# Approximate values from a learned model for possibly hypothetical materials (not first-principles results)

1. CuCo(SbO4)2 (010) (P21/m, #11), from the bulk band edges: ML-DFT-HSE06 VBM depth below vacuum 8.69 eV
2. zirconium zinc gallium germanide Zr6ZnGaGe10 (R-3m, #166), (11-23) surface plane: ML-DFT-r2SCAN surface formation energy 1.28 J m⁻²
3. orthorhombic AlGaN2(010) [wurtzite (10-10)] deposited on LuSe(0001) [R3m]: ML-r2SCAN+rVV10 (remark: this method failed a lab check) interface separation energy 2.83 J m⁻²
4. strontium oxide SrO (Fm-3m, #225), (100) surface plane, from the bulk band edges: ML-DFT-r2SCAN VBM depth below vacuum 3.95 eV
5. Cs2La2Ti3O10 (I4/mmm): ML-r2SCAN+U ΔHf -3.32 eV/atom
6. FePt2 (Cmce), Fe and Pt on each other's sites, charge: 0: ML-DFT-r2SCAN formation energy of a pair of neighbouring anti-site defects 0.48 eV
7. P6/mmm YbSi2(11-20) on Fm-3m Na2Te(111): ML-r2SCAN+rVV10 with HSE06 band edges (remark: this method failed a lab check) n-type barrier height 1.03 eV
8. Ra2GeO4 (Fddd, #70), point defect I_O, optimal growth conditions for forming the defect: ML-r2SCAN with HSE06 band edges (remark: further charges may be stable) formation energy with the Fermi level at midgap 2.19 eV